Machine-learning estimates, not calculations

ML-predicted r2SCAN+rVV10 gives YF3(111) with a PtSn2(110) overlayer (remark: this method failed a lab check: work of separation) a work of separation (WoS) of 0.4 J/m^2.